ML estimates (not simulated directly)

When a TiGe$_2$(010)/ZrSe$_2$(0001) stack is calculated with ML-r²SCAN+rVV10 (remark: this method failed a lab check), the work of separation is 0.47 J/m². We ran ML-r2SCAN on hexagonal neodymium(III) hydroxide (temperature: 300) and found that its mean lattice thermal conductivity with one isotope of each element at 300 K by the Boltzmann equation in r2SCAN is 4.4 W/(m K). When monoclinic molybdenum(V) oxide [P2$_1$/m] is calculated with ML-r²SCAN+rVV10, the static dielectric constant is 15.7. When orthorhombic IrScS$_3$ [P2$_1$2$_1$2$_1$] is calculated with ML-r2SCAN (remark: without LO-TO splitting), the highest zone-center phonon is 419 cm-1. We ran ML-r²SCAN+rVV10 on single-layer WSi$_2$N$_4$ contacted by Ta(111) and found that its unrelaxed work of separation is 0.53 J/m². We ran ML-r²SCAN+U and HSE06 on Sc3Cu4SiO15 [P21] and found that its static dielectric constant is 16.6. When cubic titanium monocarbide [Fm$\bar{3}$m] is calculated with ML-PBEsol, the shear modulus is 195 GPa. We ran ML-r2SCAN on v$_{\mathrm{Cu}}^{0}$ in tetragonal CuTa$_2$ [I4/mmm] (under copper-rich conditions) and found that its formation energy is 1.59 eV. When a neutral Ir vacancy in Gd5IrTe4 [I4/m] (Ir-rich) is calculated with ML-r2SCAN, the formation energy is 2.12 eV. When amorphous As37Ge34Te29 is calculated with ML-r2SCAN (remark: a learned potential made the glass), the static dielectric constant is 23.3. We ran ML-r²SCAN+rVV10 on non-crystalline Si-P-K-B-O (cation ratio Si:P:K:B = 52:17:17:14) (remark: a learned potential made the glass) and found that its formation energy is -2.73 eV/atom. When the (001) surface plane of tetragonal InYSr [P4/nmm] is calculated with ML-r2SCAN, the surface energy is 0.41 J/m2. When orthorhombic Co$_3$Cs$_2$S$_4$ [Ibam] is calculated with ML-r2SCAN, the bulk modulus is 34.4 GPa. We ran ML-r2SCAN on monoclinic VBeAs$_4$ [P2/m] and found that its bulk modulus is 89 GPa. When rhombohedral AlIn$_2$AgSc$_4$ [R$\bar{3}$m] is calculated with ML-r2SCAN, the estimated band gap is 0.00 eV. When tetragonal BaTiO$_3$(100) on a Sb$_2$Te$_3$(0001) substrate is calculated with ML-r²SCAN+rVV10 with HSE06 band edges, the valence offset (film less substrate) is -2.01 eV. We ran ML-HSE06 + SOC on In0.375Al0.625P0.9375Sb0.0625/Ge0.96875Sn0.03125 on Si(001) (remark: this method failed a lab check) and found that its hole barrier from the first layer into the second is -1.18 eV. We ran ML-r²SCAN+rVV10 on C8H11Cl2O2PPd [P-1] and found that its hole mass is 11.7 m_e. We ran ML-HSE06 + SOC on Hg0.3125Mg0.6875S0.75Se0.1875Te0.0625/In0.4375Al0.4375Ga0.125As on InP(001) (remark: this method failed a lab check) and found that its hole barrier from the first layer into the second is -1.00 eV. We ran ML-r²SCAN+U+rVV10 on rhombohedral Na₂MnSnCl₆ (sodium manganese tin chloride) [R3] and found that its electron effective mass is 2.8 m_e. When orthorhombic Pt$_{15}$Cu$_5$Y$_2$Ca$_{12}$ [Pmn2$_1$] is calculated with ML-PBEsol, the bulk modulus is 93 GPa. When the In$_{0.3125}$Al$_{0.25}$Ga$_{0.4375}$As$_{0.25}$P$_{0.75}$/AlAsP (P content 18.75%) heterojunction, coherently strained to (001)-oriented Si$_{0.5}$Ge$_{0.5}$ is calculated with ML-HSE06 + SOC (remark: this method failed a lab check), the electron barrier from the first layer into the second is -0.26 eV. We ran ML-r²SCAN with HSE06 band edges on Li on Mg's site in Li2Mg2(SeO4)3 [Pbcn] (remark: further charges may be stable) and found that its transition level above valence band (0/-1) is 1.88 eV. When Sr$_{\mathrm{Ba}}$ in rhombohedral BaHfB$_2$O$_6$ [R$\bar{3}$c] is calculated with ML-DD-RSH-CAM (remark: further charges may be stable), the transition level above valence band (0/-1) is 7.10 eV. When triclinic YAg$_4$Si$_2$S$_7$ [P1] is calculated with ML-r2SCAN, the bulk modulus is 56 GPa. We ran ML-r2SCAN on the (112) surface plane of orthorhombic Hg$_3$Nb$_2$ZrGe$_3$ [Pnma] and found that its work function is 4.39 eV. When RbGaAl2SnP4 [R3m] is calculated with ML-r²SCAN+rVV10, the shear modulus is 37.2 GPa. When GaAs0.625Sb0.375/Al0.5625Ga0.4375As0.6875Sb0.3125 on InP(001) is calculated with ML-HSE06 + SOC (remark: this method failed a lab check), the hole barrier from the first layer into the second is 0.30 eV. We ran ML-r²SCAN+rVV10 with HSE06 band edges on single-layer Sb$_2$Te$_3$ contacted by Pb(111) (remark: this method failed a lab check) and found that its electron barrier is -0.25 eV. When the (150) surface plane of orthorhombic ZnZr$_2$N [Cmcm] is calculated with ML-r2SCAN, the work function is 3.46 eV. We ran ML-r²SCAN+U on the (01$\bar{1}$2) surface plane of rhombohedral In$_3$ScCu$_6$Lu$_2$O$_{12}$ [R$\bar{3}$] and found that its surface energy is 0.84 J/m2. We ran ML-r2SCAN on monoclinic SrVO$_2$(SO$_4$)·Ag$_2$O [P2$_1$/c] and found that its mean lattice thermal conductivity with one isotope of each element at 300 K by the Boltzmann equation in r2SCAN is 0.81 W/(m K).